Estimates from a network trained on simulations for materials that may not exist:

With an ML model of the study of a defect (r2SCAN, against HSE06's band edges), we obtain for substitutional I on the O site (I_{O}) in yttrium niobate (space group C2/c, No. 15) (remark: further charges may be stable) a defect's formation energy in mid-gap, under the growth that favours it of 2.61 eV. With ML-r2SCAN meta-GGA, we obtain for Dy2GeH3 (space group Cmcm) a phonon-limited resistivity at 300 K of 33.3 μΩ cm.